Estimates, from a fitted model

Table. ML-estimated Debye temperature [K].
Ge15Ir2S15 | 317
ScIr<sub>2</sub>As<sub>2</sub> | 256
Li<sub>4</sub>BH<sub>5</sub> | 706
Cs<sub>3</sub>Al<sub>4</sub>V<sub>3</sub>Sb<sub>4</sub>As<sub>3</sub> | 206
FeTeI | 161
Zr<sub>3</sub>Te<sub>5</sub> | 214
TaPd<sub>2</sub>B<sub>2</sub> | 352
Lu<sub>3</sub>W<sub>0.95</sub>Mo<sub>0.05</sub>B<sub>7</sub> | 569
PrNi2Sb (Pmma) | 249
Sr<sub>3</sub>VS<sub>5</sub> | 269
YFe<sub>2</sub>Si (Fm-3m, No. 225) | 405
V0.9Nb0.1 | 357
Ir3PbN | 214
Mg2.9Y0.1Sb2 | 228
CaLaMgTaS<sub>6</sub> | 298
BaCr<sub>2</sub>P<sub>2</sub> | 350
SrPt2Sb2 | 171
MgNiS<sub>2</sub> | 407
Ca<sub>3.9</sub>Eu<sub>0.1</sub>As<sub>7</sub>Ir<sub>8</sub> | 228
LaTa<sub>2</sub>W<sub>2</sub>C (P4/mmm, No. 123) | 275
Ag<sub>0.9</sub>Ni<sub>0.1</sub> (Fm-3m, No. 225) | 236
Pd<sub>9</sub>Cu<sub>2</sub>K | 279
Mo<sub>8</sub>Se<sub>23</sub> | 209
Li<sub>0.24</sub>TaAu<sub>0.06</sub>S<sub>2</sub> | 256
CsH<sub>2</sub>AsO<sub>3</sub> | 196
V2W | 352
Sr<sub>2</sub>Cr<sub>3</sub>(LaO)<sub>2</sub> (I4/mmm, No. 139) | 237
V0.02Ta0.98 (Im-3m) | 251
NaPbVO4 | 277
Mo<sub>0.4</sub>Ir<sub>0.6</sub> (Fm-3m, No. 225) | 436
CoGeTa | 407
K<sub>3</sub>AlSb<sub>2</sub>F<sub>12</sub> | 253